Estimates, from a fitted model

# ML-estimated compression modulus [GPa]; ML-estimated volume per atom [Å³]
HPS3Sn | 18, 21.0
Ga5Mn6Pt | 120, 14.30
AsNiSm | 100, 18.89
Cu4ErO8Sr2 | 120, 12.55
Ge3PtTm3 (No. 62) | 100, 20.9
BaBr3Rb | 17, 39.1
Cr3K3O22Si8 | 90, 12.75
GaO2Zn | 130, 12.50
Pd7Si | 190, 14.50
Mg2Te2Al2S3 | 43, 23.7
Al7W3 | 170, 15.12
V3O4 | 190, 9.88
FeLu2Te4 | 43, 29.4
C2MgN2 | 25, 17.97
Mg0.87Fe0.13O | 160, 9.56
Mn3Te4 | 29, 25.3